Estimates from a network trained on simulations for materials that may not exist

FePt(101)/CuPN₂(101) contact by ML-r²SCAN+rVV10 with HSE06 band edges (remark: this method failed a lab check) → electron barrier 2.08 eV